Surrogate-model predictions

Crystal & Space group & Case & Functional & Remark & Position of the +2/0 level above the VBM [eV] \\
\hline
HfO2 & Pca21 & Sr substituting for Hf directly beside one W atom in place of a host Hf atom & ML-predicted HSE06 & shallow levels aren't counted & 0.87 \\